According to ML-r2SCAN+rVV10 with HSE06 band edges, Bi (0001) deposited on GaPO<sub>4</sub> (01−12) has an electron Schottky barrier of 2.19 eV. According to ML-r2SCAN+rVV10 with HSE06 band edges, Rh (111) deposited on MgTiO<sub>3</sub> (10−14) has an electron Schottky barrier of 1.54 eV. At the ML-r2SCAN+rVV10 with HSE06 band edges level, Cr (110) deposited on YF<sub>3</sub> (010) shows an electron Schottky barrier of 3.38 eV. According to ML-r2SCAN+rVV10 with HSE06 band edges, CoAl (110) deposited on BaWO<sub>4</sub> (101) has an electron Schottky barrier of 2.32 eV. At the ML-r2SCAN+rVV10 with HSE06 band edges level, Sn (100) deposited on zinc blende-type BN (110) shows an electron Schottky barrier of 2.29 eV. According to ML-r2SCAN+rVV10 with HSE06 band edges, Bi(0001) on Li3PO4(110) (lithiophosphate structure) has an electron Schottky barrier of 5.10 eV. At the ML-r2SCAN+rVV10 with HSE06 band edges level, Pb (001) deposited on PbWO<sub>4</sub> (001) shows an electron Schottky barrier of 0.99 eV. According to ML-r2SCAN+rVV10 with HSE06 band edges, Sb (0001) deposited on HfSiO<sub>4</sub> (101) has an electron Schottky barrier of 4.47 eV. At the ML-r2SCAN+rVV10 with HSE06 band edges level, Pt (111) deposited on ScN (001) shows an electron Schottky barrier of 0.15 eV. According to ML-r2SCAN+rVV10 with HSE06 band edges, CuPd (110) deposited on corundum-type Al<sub>2</sub>O<sub>3</sub> (11−20) has an electron Schottky barrier of 3.63 eV. According to ML-r2SCAN+rVV10 with HSE06 band edges, CoAl (110) deposited on TeO<sub>2</sub> (101) has an electron Schottky barrier of 1.71 eV. At the ML-r2SCAN+rVV10 with HSE06 band edges level, Rh (111) deposited on NaTaO<sub>3</sub> (120) shows an electron Schottky barrier of 0.72 eV.